Estimates, from a fitted model

compound | ML-estimated θ_D [K]
Co$_{2}$B$_{2}$RhC, 535
Lu$_{2}$InAg$_{2}$, 201
Ga$_{4}$Au, 231
Re3Si, 318
Yb$_{8}$Ce$_{2}$Ni$_{4}$C$_{13}$, 325
Sr$_{2}$PtGe$_{3}$, 263
MnRu$_{3}$Al$_{4}$, 470
La$_{0.94}$Ho$_{0.06}$Os$_{4}$Sb$_{12}$ (Im$\bar{3}$), 270